Machine-learning estimates, not calculations

crystal & method & remark & work of separation [J/m²] \\
\hline
Fm$\bar{3}$m RbBr(100)/P4/nmm BiOCl(001) & ML-r²SCAN+rVV10 & - & 0.17 \\
F$\bar{4}$3m NbFeSb(110)/Pnma BeAl$_2$O$_4$(100) & ML-r²SCAN+rVV10 & - & 1.41 \\
P6$_4$22 TaSi$_2$(10$\bar{1}$0)/P4/mmm NbIr(101) & ML-r²SCAN+rVV10 & - & 4.16 \\
P$\bar{3}$m1 Ta$_2$C(01$\bar{1}$1)/P6/mmm AlB$_2$(10$\bar{1}$2) & ML-r²SCAN+rVV10 & - & 3.34 \\
Pbca HfO$_2$(001)/I4/mmm Ca$_2$ZnN$_2$(001) & ML-r²SCAN+rVV10 & - & 1.59 \\
I4/mcm Cr$_5$B$_3$(112)/P6$_3$/mmc Sm(0001) & ML-r²SCAN+rVV10 & - & 3.74 \\
P4$_2$/mnm RuO$_2$(110)/Pm$\bar{3}$m PaIr$_3$(110) & ML-r²SCAN+rVV10 & - & 3.19 \\
R-3c GaF3(0001) on R-3 MgPdF6(0001) & ML-r²SCAN+rVV10 & - & 1.38 \\
Fm-3m ThGe(100) on P4132 Ta3Al2C(100) & ML-r²SCAN+rVV10 & - & 2.97 \\
P4/mmm Ca$_3$BN$_3$(110)/R$\bar{3}$m Ba$_3$P$_2$O$_8$(0001) & ML-r²SCAN+rVV10 & - & 0.63 \\
P63/mmc V2GaC(0001) on Pm-3m ThRh3(111) & ML-r²SCAN+rVV10 & - & 5.07 \\
Pnnm Ti2Se(100) on Pm-3m Ca3BiN(110) & ML-r²SCAN+rVV10 & this method failed a lab check: work of separation & 1.1 \\
W(110) on HfSi2(111) (C49 structure) & ML-r²SCAN+rVV10 & this method has passed no lab check, and failed one on pairs that react & 4.37 \\
Fm-3m HoS(100) on Fd-3m Si(111) & ML-r²SCAN+rVV10 & this method failed a lab check: work of separation & 1.64 \\
P6$_3$/mmc Tb(10$\bar{1}$0)/P6$_3$mc MoN(10$\bar{1}$0) & ML-r²SCAN+rVV10 & - & 3.69 \\
Fd$\bar{3}$m LaPt$_2$(111)/Fm$\bar{3}$m Ba$_2$MgWO$_6$(111) & ML-r²SCAN+rVV10 & this method failed a lab check: work of separation & 2.72 \\
Fm$\bar{3}$m LaMg$_3$(111)/R$\bar{3}$m GaGeTe(0001) & ML-r²SCAN+rVV10 & this method failed a lab check: work of separation & 0.9 \\
R$\bar{3}$c InF$_3$(01$\bar{1}$2)/Fdd2 Au$_2$O$_3$(010) & ML-r²SCAN+rVV10 & - & 1.08 \\
P6$_3$/mmc Mg(0001)/Pm$\bar{3}$n V$_3$Ge(111) & ML-r²SCAN+rVV10 & - & 2.34 \\
I4/mmm Pt$_2$Si(112)/Fm$\bar{3}$m ErAs(100) & ML-r²SCAN+rVV10 & - & 1.97 \\
Fm$\bar{3}$m ScSb(100)/P$\bar{3}$m1 PtTe$_2$(0001) & ML-r²SCAN+rVV10 & - & 0.46 \\
P4/mmm MnIr(101)/P6$_3$/mmc Zn(0001) & ML-r²SCAN+rVV10 & - & 3.02 \\
P4/nmm PbClF(001)/R$\bar{3}$ Ba$_2$BiSbO$_6$(01$\bar{1}$2) & ML-r²SCAN+rVV10 & - & 0.52 \\
P4$_2$/mnm NiF$_2$(110)/F$\bar{4}$3m CdTe(110) & ML-r²SCAN+rVV10 & - & 0.62 \\